InFe(SO4)F (No. 2) was studied in ML-r2SCAN+U, where its m_h* (DOS) equals 11.7 m0.
Ba3As4Se9 (No. 33) was studied in ML-r2SCAN, where its m_h* (DOS) equals 3.05 m0.
AgPbPS3 (No. 14) was studied in ML-r2SCAN, where its m_h* (DOS) equals 2.53 m0.
Within ML-r2SCAN+rVV10, Mo2SiS6 (No. 35) is found to have a m_h* (DOS) of 1.57 m0.
N14H10O5 (No. 2) was studied in ML-r2SCAN+rVV10, where its m_h* (DOS) equals 10.4 m0.
MgSr5Te6 (No. 12) was studied in ML-r2SCAN+rVV10, where its m_h* (DOS) equals 1.24 m0.
NaAcFeO3 (Cmcm) was studied in ML-r2SCAN+U, where its m_h* (DOS) equals 8.9 m0.
Rb2RuF6 (No. 139) was studied in ML-r2SCAN, where its m_h* (DOS) equals 21.5 m0.
B6H4N4O (Pbcn) was studied in ML-r2SCAN+rVV10, where its m_h* (DOS) equals 3.89 m0.
K2Sc2RuO6 (No. 15) was studied in ML-r2SCAN, where its m_h* (DOS) equals 6.5 m0.
Ca3In2P4 (No. 58) was studied in ML-r2SCAN+rVV10, where its m_h* (DOS) equals 0.57 m0.
Within ML-r2SCAN, Ba3Al2GeCN4 (No. 1) is found to have a m_h* (DOS) of 3.47 m0.
LiTlFe2Cl8 (No. 15) was studied in ML-r2SCAN+U+rVV10, where its m_h* (DOS) equals 7.0 m0.
Within ML-r2SCAN, NaLa(CO3)2 (No. 15) is found to have a m_h* (DOS) of 4.9 m0.
NiTeO4 (No. 12) was studied in ML-r2SCAN, where its m_h* (DOS) equals 7.4 m0.
Ca3YMg3P5 (P-62m) was studied in ML-r2SCAN, where its m_h* (DOS) equals 0.60 m0.
NaLaTa2O7 (No. 119) was studied in ML-r2SCAN, where its m_h* (DOS) equals 6.9 m0.
SrAlO2At (I4mm) was studied in ML-r2SCAN, where its m_h* (DOS) equals 2.90 m0.
Within ML-r2SCAN+rVV10, Cs2RbCd2Cl7 (No. 139) is found to have a m_h* (DOS) of 5.5 m0.
AgSnSbSe3 (No. 11) was studied in ML-r2SCAN, where its m_h* (DOS) equals 1.12 m0.
Within ML-r2SCAN+rVV10, Ge2H5O6P (No. 14) is found to have a m_h* (DOS) of 6.2 m0.
Within ML-r2SCAN+rVV10, NaGdCdBr6 (P-31c) is found to have a m_h* (DOS) of 5.7 m0.
Within ML-r2SCAN+rVV10, Cu3(SO3)2F2 (No. 12) is found to have a m_h* (DOS) of 7.5 m0.
Within ML-r2SCAN+rVV10, Na2AgBiBr6 (No. 146) is found to have a m_h* (DOS) of 3.48 m0.